Estimates, from a fitted model

For each compound: ML-estimated thermal conductivity κ [W/(m K)]; ML-estimated Debye characteristic temperature [K]; ML-estimated isotropic shear modulus [GPa]
Zn4SnGe3P8 | 14 409 48.0
CrAs2 | 6.4 431 83
CsZnP | 2.6 243 23.6
K2AgSbAs2Se6 | 0.48 163 10.5
BO | 64 617 41.3
CdSnSb2 | 3.4 197 18.5
Tl3AsO3 | 0.77 139 8.8
BaCuSb | 2.6 250 31.4
Li0.76InAg0.24Se2 | 2.0 206 16.0
BaNi1.92Co0.08As2 | 13 238 30.2
Ag2HgGeTe4 | 0.67 151 13.8
Ta4SiSe4 | 1.4 218 36.7
Mo0.11Si0.89Se2 | 2.8 175 9.7
Gd2K2O19Sb2W4 | 2.0 296 33.4
Ho3ClO7 | 1.7 355 46.1
Ge0.32Ca0.68Se | 1.2 268 27.3
BaBiDy | 1.5 166 22.0
Pr6MnTe2 | 1.5 176 24.0
Sr3Ge2S7 | 1.4 268 19.7
BaSr6V4O17 | 1.8 376 36.1
C0.9O2Si0.1 | 3.5 283 8.6
Se0.1S0.9O3 | 2.4 260 9.2
Co7C3 | 9 476 86
NaErTe2 | 1.7 191 20.0
AgSbO2 | 1.3 208 17.5
BaGa2SiSe6 | 0.65 220 20.0
Sc2TeS2 | 3.4 301 31.6
Rb3TmAg6I12 | 0.20 101 5.8
Zn(BiTe2)2 | 0.9 161 17.7
Rb3Ba2VO6 | 0.9 230 17.7
HoO | 25 361 89
Rb0.2Cs0.8LaS2 | 1.4 223 21.1